Approximate values from a learned model:

We ran ML-r2SCAN on amorphous Fe41Co38P16B5 (remark: a learned potential made the glass; the modulus is about 15% above a fully relaxed glass's) and found that its Young's modulus is 157 GPa.